Surrogate-model predictions

Formula	Functional	Remark	Work of separation [J/m²]
Mo2B(001)/SrTl(110)	ML-r2SCAN+rVV10	-	2.29
BaZnF4(010)/BaZrO3(100)	ML-r2SCAN+rVV10	-	1.04
CuAlS2(110)/Li2Te(110)	ML-r2SCAN+rVV10	-	0.48
AlSb(111)B/Mg4Ta2O9(0001)	ML-r2SCAN+rVV10	-	1.45
CrO2(100)/NiS(11-20)	ML-r2SCAN+rVV10	-	0.84
β-W(111)/Ti2InN(0001)	ML-r2SCAN+rVV10	-	5.13
Nd(0001)/BaF2(111)	ML-r2SCAN+rVV10	this method failed a lab check: work of separation	0.63
Ag3Sn(001)/AlO2H(100)	ML-r2SCAN+rVV10	this method failed a lab check: work of separation	0.31